# Predictions of a model fitted to DFT for materials that may not exist (not calculations)

crystal & symmetry & system & functional & remark & result \\
\hline
TaMo/amorphous Al$_{2}$O$_{3}$ interface & - & - & ML-DFT (r2SCAN) & a learned potential made the glass; this method failed a lab check & WF_eff 3.93 eV \\
TlLuTe2 & R-3m & interstitial Tl & ML-r²SCAN+rVV10 with HSE06 band edges & further charges may be stable & charge-state transition level (1+/0) referenced to the VBM 0.70 eV \\
orthorhombic ferric niobate (0 1 1) surface & Cmcm & from the bulk band edges & ML-r²SCAN+U & - & E$_{vac}$ − E$_{VBM}$ 8.07 eV \\
orthorhombic Cs$_{5}$Fe$_{4}$CoF$_{17}$ & Fdd2 & - & ML-r²SCAN+U+rVV10 & - & E$_{f}$ -2.79 eV per atom \\
monoclinic KCaHgCl$_{5}$ & C2/c & - & ML-r²SCAN+U+rVV10 & - & effective mass of a hole (m*$_{h}$) 4.4 m0 \\
rhombohedral LiZn$_{2}$PSe (11$\bar{2}$0) surface & R3m & - & ML-r²SCAN+rVV10 & - & E$_{surf}$ 0.68 J m⁻² \\
trigonal YAlSiTe (01$\bar{1}$4) surface & P$\bar{3}$m1 & - & ML-BEEF-vdW, on RPBE's structures & - & adsorption energy ΔE_H calculated with the BEEF-vdW functional -0.09 eV \\
monoclinic C$_{6}$H$_{5}$Ag$_{2}$ClO$_{5}$S (2 0 $\bar{1}$) surface & P2$_{1}$/c & from the bulk band edges & ML-hybrid DFT (HSE06) & - & E$_{vac}$ − E$_{VBM}$ 6.55 eV \\
AlGaAs (87.5% Al)/InGaAs (6.25% In) heterostructure, strained to Ge (110) & - & - & ML-HSE06 + spin-orbit coupling & this method failed a lab check & valence-band offset (first layer minus the second layer) -0.54 eV \\
orthorhombic Ca$_{7}$Zn$_{3}$ (0 0 1) surface & Pbca & - & ML-DFT (r2SCAN) & - & E$_{surf}$ 0.57 J m⁻² \\
Co$_{2}$Si (100)/BeO (10$\bar{1}$0) Schottky contact & - & - & ML-r²SCAN+rVV10 with HSE06 band edges & this method failed a lab check & n-type Schottky barrier 5.04 eV \\
tetragonal YBeSiH & P4/nmm & - & ML-DFT (r2SCAN) & - & bulk modulus B$_{0}$ 89 GPa \\
monoclinic Hf$_{3}$O$_{3}$N$_{2}$ & Cm & H interstitial (H$_\text{i}$), optimal growth conditions for forming the defect & ML-r²SCAN with HSE06 band edges & further charges may be stable & defect formation energy with E$_{F}$ halfway between the VBM and CBM 1.02 eV \\
cubic AgBaYWO$_{6}$ (1 0 0) surface & F$\bar{4}$3m & - & ML-DFT (r2SCAN) & - & E$_{vac}$ − E$_{VBM}$ 4.30 eV \\
orthorhombic Cs$_{7}$KInGa$_{7}$Te$_{16}$ & Fdd2 & temperature: 300 & ML-r²SCAN+rVV10 & - & directionally averaged lattice thermal conductivity κ$_{l}$ at 300 K for a monoisotopic composition (Peierls–Boltzmann equation, r2SCAN) 0.240 W/m·K \\
hexagonal K$_{3}$Nb$_{7}$O$_{19}$ & P6$_{3}$/m & - & ML-DFT (r2SCAN) & - & average electron effective mass 1.17 m0 \\
monoclinic Pb$_{4}$Sn$_{2}$TaAsSe$_{13}$ & P2$_{1}$ & - & ML-DFT (r2SCAN) & - & E$_{f}$ -0.50 eV per atom \\
orthorhombic BaMgPo$_{2}$ (1 0 1) surface & Pnma & - & ML-DFT (r2SCAN) & - & E$_{vac}$ − E$_{VBM}$ 4.52 eV \\
tetragonal HgBi$_{2}$SiP$_{4}$ & I$\bar{4}$ & - & ML-hybrid DFT (HSE06) & - & estimated band gap 0.59 eV \\
K$_{2}$O (111) covered by Bi$_{2}$OS$_{2}$ (001) & - & - & ML-r²SCAN+rVV10 with HSE06 band edges & - & valence-band offset (film minus the substrate) -0.76 eV \\
C8H12O5 & P-1 & - & ML-r²SCAN+rVV10 & - & E$_{f}$ -0.46 eV per atom \\
orthorhombic Li$_{2}$ScTiO$_{4}$ & Imm2 & O self-interstitial (O$_\text{i}$), optimal growth conditions for forming the defect & ML-r²SCAN+rVV10 with HSE06 band edges & further charges may be stable & defect formation energy with E$_{F}$ halfway between the VBM and CBM 1.62 eV \\
CuGaSe$_{2}$ (110) covered by La$_{2}$O$_{2}$S (0001) & - & - & ML-r²SCAN+rVV10 with HSE06 band edges & - & valence-band offset (film minus the substrate) -1.55 eV \\
Ge$_{54}$Se$_{17}$Ga$_{20}$S$_{9}$ glass & - & - & ML-r²SCAN+rVV10 & a learned potential made the glass & dens. 4.92 g/cm^3 \\
TmIrIn & P-62m & - & ML-DFT (r2SCAN) & - & resistivity ρ at 300 K 54 μΩ-cm \\
tetragonal ordered Hf$_{0.2}$Ti$_{0.8}$N & I4/mmm & - & ML-DFT (r2SCAN) & - & resistivity ρ at 300 K 25.9 μΩ-cm \\
RbScIn2Cl6 & R-3 & - & ML-r²SCAN+rVV10 & - & average electron effective mass 4.1 m0 \\
monoclinic Bi$_{4}$NbO$_{7}$Cl$_{3}$ & Cm & - & ML-r²SCAN+D4 & - & bulk modulus B$_{0}$ 61 GPa \\
monoclinic LuIn$_{12}$NiSn$_{3}$O$_{26}$ (1 0 1) surface & P2$_{1}$ & from the bulk band edges & ML-DFT (r2SCAN) & - & E$_{vac}$ − E$_{VBM}$ 5.50 eV \\
monoclinic Mg$_{4}$CoFe$_{10}$O$_{20}$ & C2/c & - & ML-r²SCAN+U & - & effective mass of a hole (m*$_{h}$) 2.83 m0 \\
orthorhombic RbCaI$_{3}$ & Pnma & - & ML-r²SCAN and r²SCAN+rVV10 & - & ε(0) 6.6 \\
RuAs4 & Cc & - & ML-hybrid DFT (HSE06) & - & estimated band gap 1.13 eV \\